Predictions of a model fitted to DFT for known or invented materials (not first-principles results).

Formula  Symmetry  Method  Electron effective mass [m_e]
orthorhombic LaO$_{6}$SbW  Pna2$_{1}$  ML-r2SCAN  3
triclinic AgCl$_{6}$F$_{4}$INaRb$_{2}$  P$\bar{1}$  ML-r2SCAN  11
MnP5O15  Pc  ML-r2SCAN+U+rVV10  10
monoclinic In$_{2}$O$_{7}$Te$_{2}$  C2/m  ML-r2SCAN+rVV10  0.9